All values below are estimates from a machine-learned model of what the named method would give, not calculations or measurements. Some random noise has been added.

Method: ML-predicted hybrid DFT (HSE06); property: pair binding energy (energy cost of separating the pair) for neutral pair from neutral constituents; structure: an Au_i-Ti_i pair in diamond (C); value: about 3.4 eV.
Evaluating the relaxed work of separation (cost per unit area of detaching the film, with the impurity on the more favourable face) for the tungsten(110)/V-terminated trivanadium silicide (001) interface after the addition of nitrogen at 3/4 monolayer coverage (remark: not checked against measurements) with ML-predicted DFT (r2SCAN) gives 3.57 J m⁻².
As for an interface between CaAl₂ and silicon(111) containing arsenic at a site normally held by Si (remark: an idealized interface), the interface segregation energy (lowest-energy interface site minus semiconductor bulk site) with ML-predicted DFT (r2SCAN) comes out at -1.28 eV.
For copper(001) on dimolybdenum nitride (001) with hydrogen at 5.5 atoms per nm² between them (remark: not checked against measurements), the interfacial work of separation (both surfaces relaxed, impurity retained by the one that binds it more strongly) expected from ML-predicted DFT (r2SCAN) is 2.0 J m⁻².
Using ML-predicted DFT (r2SCAN), we find that the work of separation (relaxed separated slabs minus the joined interface, per unit area, with the impurity on its preferred side) for the copper(111)/rhodium silicide (001) stack with 8.0 nitrogen atoms per square nanometre between the layers (remark: not checked against measurements) is about 1.1 J m⁻².
Result for Na_{Zn}–Hᵢ in ZnSe, ML-predicted hybrid DFT (HSE06) level, pair binding energy (neutral pair from neutral constituents, positive = bound): about 3.0 eV.
Evaluating the interface segregation energy (lowest-energy interface site minus semiconductor bulk site) for one vanadium atom in an interstitial position at the junction of calcium (fcc) and silicon(111) (remark: an idealized interface) with ML-predicted DFT (r2SCAN) gives -1.4 eV.
[ML-predicted r2SCAN+rVV10] The interfacial work of separation (both surfaces relaxed, impurity retained by the one that binds it more strongly) for aluminum(001) bonded to dimolybdenum carbide (110) with 4.2 atoms/nm² of sulfur in between (remark: this method has passed no lab check, and failed one on pairs that react) is 1.8 J m⁻².
According to ML-predicted r2SCAN+rVV10, the impurity-modified work of separation for ditantalum silicide (112) coated with gold(111), with hydrogen at 0.58 monolayer coverage at the boundary (remark: this method has passed no lab check, and failed one on pairs that react) equals 2.1 J m⁻².
Note that the ML-predicted hybrid DFT (HSE06) Eb (neutral defects, positive = bound) for Au on Cd's site next to interstitial Cu in zinc-blende CdTe (F-43m) is 2.1 eV.
Here the solute segregation energy (energy with the dopant at its preferred interface site less that with it in the semiconductor) for an interstitial scandium atom where nitinol meets SiGe(110) (remark: an idealized interface) is given by ML-predicted DFT (r2SCAN) as about -3.5 eV.
The ML-predicted DFT (r2SCAN) result for the interface segregation energy of the B_i defect at an interface site in the dinickel boride/silicon(001) stack (remark: an idealized interface) is about -3.54 eV.
In the ML-predicted hybrid DFT (HSE06) description of an antimony–copper defect pair (Sb_C–Cu_i) in 3C-silicon carbide, the binding energy (positive if they attract) (between neutral defects) is -0.1 eV.
Within ML-predicted hybrid DFT (HSE06), the E_bind (> 0 is attractive) for neutral pair from neutral constituents for As at the O position next to P at the O position (As_{O}–P_{O}) in rutile stannic oxide comes to 0.8 eV.
ML-predicted DFT (r2SCAN) puts the best-site segregation energy (interface minus semiconductor interior) for the beryllium-on-Ge substitution at the interface of C₄₉-TiSi₂ (C49) on germanium(001) (remark: an idealized interface) at about -0.7 eV.
This section concerns a defect pair of substitutional Sn and an interstitial Co atom in diamond-cubic Ge (Fd3̄m), whose pair binding energy for neutral pair from neutral constituents (positive means attraction) in ML-predicted hybrid DFT (HSE06) is 0.3 eV.
Property: relaxed work of separation; system: the copper(111)/yttrium hexaboride (111) boundary decorated with 8.1 atoms/nm² of fluorine (remark: this method has passed no lab check, and failed one on pairs that react); ML-predicted r2SCAN+rVV10 value: 0.88 J m⁻².
Our ML-predicted hybrid DFT (HSE06) estimate of the pair binding energy (energy released on pairing) for neutral defects for the Hf-S pair (Hf_i–S_i) in diamond-cubic Ge is 1.1 eV.
